# ML estimates for possibly hypothetical materials (not simulated directly)

With ML-r²SCAN, we obtain for Ti6GeTe2 in P-62m a widest phonon gap of 7 cm-1.

Calculations on Sr2InPtC in P4/mmm with ML-r²SCAN yield a highest plasma frequency of 5.27 eV.